To the reader: each result here is what a machine-learned model estimates the named functional would give, not a calculation or measurement. Some random noise has been added.

The ML-predicted r2SCAN value of the segregation energy (final minus initial energy as the dopant leaves the semiconductor interior for the best interface site) for the O_i defect at the Ge(110) face beneath a layer of ZrGe (remark: an idealized interface) is -1.9 eV.
The ML-predicted r2SCAN best-site segregation energy for boron on a host lattice site at an interface site in the Ga/Si(111) stack (remark: an idealized interface) is about -0.8 eV.
ML-predicted HSE06 binding energy Eb (neutral defects, positive means attraction) for the calcium-barium pair (CaSc–BaSc) in C-type scandium(III) oxide: about 0.4 eV.
The ML-predicted r2SCAN prediction for the segregation energy of tellurium occupying one Ge site at the boundary between Ge(111) and a film of Ir2Si (Co2Si type) (remark: an idealized interface) is about -2.6 eV.
The predicted binding energy (positive if they attract) (between neutral defects) for B on Ge's site next to interstitial Na in zinc-blende SiGe (F-43m, an ordered alloy), using ML-predicted HSE06, is about 1.0 eV.
For Cl substituting for P next to Sc in an interstitial position (Cl$_{\mathrm{P}}$–Sc$_{\mathrm{i}}$) in indium(III) phosphide, ML-predicted HSE06 gives the binding energy E$_b$ for neutral pair from neutral constituents (energy cost of separating the pair) as 0.2 eV.
If ML-predicted HSE06 is used for the barium–bromine complex (BaSi–BrGe) in zinc blende Si0.5Ge0.5 (chemically ordered alloy), the resulting E_bind (neutral pair from neutral constituents, isolated defects minus complex) is 3.2 eV.
Modelling the In2V cluster in diamond cubic Si (Fd-3m) with a single carbon interstitial attached with ML-predicted HSE06, one finds that the sequential binding energy (energy with which the preformed neutral cluster holds one further neutral interstitial) is 4.5 eV.
In the case of interstitial B next to interstitial Fe in zinc-blende GaSb (F-43m), the binding energy (positive if they attract) (between neutral defects) from ML-predicted HSE06 is about 2.9 eV.
In the case of the Bi-N pair (BiGe–NGe) in α-germanium, the binding energy (positive if they attract) (between neutral defects) from ML-predicted HSE06 is about 1.6 eV.
For the Sn–Cu complex (SnGe–CuSi) in zincblende SiGe (atomically ordered alloy), ML-predicted HSE06 gives the pairing energy for neutral defects (isolated defects minus complex) as about 0.36 eV.
